Machine-learning estimates, not calculations

According to surrogate r²SCAN+rVV10, Ce (001)/orthorhombic perovskite-structured YAlO3 (010) (remark: this method failed a lab check: a work of adhesion's change between two substrates) has a work of separation of 2.91 J/m².

At the surrogate r²SCAN+rVV10 level, a tetragonal ThOS (001)/cubic NaBr (100) junction shows a work of separation of 0.71 J/m².

According to surrogate r²SCAN+rVV10, a trigonal Ni2In3 (01-11)/hexagonal Y5Ge3 (10-10) junction has a work of separation of 2.13 J/m².

According to surrogate r²SCAN+rVV10, a cubic LaZn (110)/rhombohedral HgIn (11-20) junction has a work of separation of 1.91 J/m².